BaMgSbF (space group P4/nmm, tetragonal), vacant Sb site by ML-HSE06 (remark: further charges may be stable) → donor level (+1/0) below Ec 0.1 eV
Ba5Mg19Sc18Si12Ge3 (space group P1, triclinic) by ML-r²SCAN → cohesive energy per atom 3.7 eV atom⁻¹
Ba3HfF10 (space group Cmcm), interstitial Hf, in the growth that favours it most by ML-r²SCAN with HSE06 band edges (remark: further charges may be stable) → charge-state +1 formation energy (EF at the VB maximum) -2.2 eV
Rb2Mg2InBr7 (space group I4/mmm, tetragonal) by ML-r²SCAN+rVV10 → mn* parallel to the (001) plane 0.4 m_e
LaPdIrO6 (space group P1, triclinic) by ML-r²SCAN+U → second-order elastic constant C12 116 GPa
Tb2Nb2SO11 (space group C2/m, monoclinic) by ML-r²SCAN → optical reflectivity at photon energies below Eg 0.11
BaIrAgGa (space group P4/nmm, tetragonal) by ML-r²SCAN → cohesive energy per atom 4.1 eV atom⁻¹
MoB (112)/Be (0001) interface by ML-r²SCAN+rVV10 (remark: this method failed a lab check) → work of adhesion (limited to the metal's work of cohesion) 3.6 J m-2
TaRh4Ga3 (space group P4/mmm, tetragonal) by ML-r²SCAN → cohesive energy per atom 5.5 eV atom⁻¹
Sc6Ta5Re3N16 (space group C2/m) by ML-r²SCAN → absolute spin polarisation at the Fermi level 3 %
YLaNi2 (space group Fm-3m, cubic) by ML-r²SCAN → product of electrical resistivity ρ and carrier mean free path λ 10 ×10⁻¹⁶ Ω m²
La2WIr3 (space group P6_3/mmc, hexagonal) by ML-r²SCAN → second-order elastic constant C12 118 GPa
CuSnW7Se17 (space group Pmmm, orthorhombic) by ML-r²SCAN+rVV10 → volume per atom 22 A^3/atom
Mn2Fe3Sb4 (space group P4_2/m, tetragonal) by ML-r²SCAN → total density of states (TDOS) at EF 0.44 per eV per atom
K2LaIrH6 (space group P-3m1, trigonal) by ML-r²SCAN + SOC → linear spin-splitting coefficient of the conduction band 0.000 eV Å
La3Ag2Al2 (space group C2/m, monoclinic) by ML-r²SCAN → C_abs/V of a small sphere in water (400–700 nm) 22 μm²/μm³
BaWTeO6 (space group Pnma, orthorhombic) by ML-r²SCAN → centroid of the phonon DOS 341 cm^-1
Cr2NiAl (space group I-4m2) by ML-r²SCAN → second-order elastic constant C11 219 GPa
P4/mmm MnPd(001) on Pnma Nb2C(201) by ML-r²SCAN+rVV10 → contact potential difference Φ(MnPd) − Φ(Nb2C) 0.5 eV
Hf5MnCo4 (space group P4/mmm, tetragonal) by ML-r²SCAN → spin polarization at EF 52 %
ZrAt2 (space group P-3m1) by ML-r²SCAN+rVV10 shifted to the HSE06 gap → zero-frequency electronic birefringence Δn(0) 0.6
NiRhSc (space group P4/nmm, tetragonal) by ML-r²SCAN → maximum plasma frequency 4.3 eV
InBH4 (space group P4_2/nmc, tetragonal) by ML-r²SCAN shifted to the HSE06 gap → ordinary-ray index of refraction at a wavelength of 589 nm 2.1
Ti2CoO5 (space group Pnnm) by ML-r²SCAN → average elastic wave velocity vm 4.6 km s⁻¹
Al4Rh (space group C2, monoclinic) by ML-r²SCAN → interband imaginary permittivity ε″ at 0.75 eV 47
PbPtO3 (space group C222_1, orthorhombic) by ML-r²SCAN+U and PBEsol+U → highest transverse thin-film piezoelectric coefficient e31,f 0.5 C/m2
La2Zn4Ir4Pt3RhAu (space group P1, triclinic) by ML-r²SCAN → absorptance averaged over the solar spectrum in the opaque limit 39 %
ordered Hg0.5Cd0.5Te (space group P-4m2, tetragonal), substitutional Li on the Hg site by ML-r²SCAN+rVV10 with HSE06 band edges (remark: further charges may be stable) → acceptor level (0/-1) below Ec 0.7 eV
NiRu2Zn3 (space group P-3m1) by ML-r²SCAN → minimum unscreened ħω_p over polarizations 4.1 eV
Rh2Si on ZnO (0001) by ML-r²SCAN with HSE06 band edges (remark: this method failed a lab check) → p-type Schottky barrier 2.8 eV
Cr2IrB6 (space group Cmcm, orthorhombic) by ML-r²SCAN → E 510 GPa
W3TiSe2S6 (space group P3, trigonal) by ML-HSE06 → optical reflectivity at photon energies below Eg 0.29